Approximate values from a learned model for real and hypothetical materials:

formula  space group  system  method  remark  result
BaPo₂Zn  Pmc2₁, No. 26  point defect Sc_Zn  ML-r²SCAN+rVV10 with HSE06 band edges  further charges may be stable  acceptor ionization energy (1-/0) 1.06 eV
Ba₃CaF₃Mg₂O₁₂P₃(100)  P2/m, No. 10  from the bulk band edges  ML-HSE06  -  valence band maximum below the vacuum level 7.05 eV
In₂S₅Sc₂  R3m, No. 160  -  ML-r²SCAN+rVV10  -  compression modulus 40.0 GPa
zinc germanium dinitride (ZnGeN₂)  P4₁2₁2, No. 92  (100) slab  ML-r2SCAN  -  valence band maximum below the vacuum level 5.60 eV